A fitted model's guesses (not first-principles results):

We ran ML-r²SCAN with HSE06 band edges on Hf2Ga3 on top of InGaP2(001) (remark: this method failed a lab check) and found that its electron barrier height is 0.79 eV.
When Ir3V/a-HfO2 is calculated with ML-r²SCAN (remark: a learned potential made the glass), the unrelaxed work of adhesion is 2.40 J/m².
We ran ML-r²SCAN+rVV10 with HSE06 band edges on Os(0001) on SrHfO3(001) (orthorhombic perovskite structure) and found that its electron barrier height is 2.25 eV.
When tetragonal Ba4Sb2O(001) contacted by hexagonal Ru(10-11) is calculated with ML-r²SCAN+rVV10 with HSE06 band edges (remark: this method failed a lab check), the electron barrier height is -0.10 eV.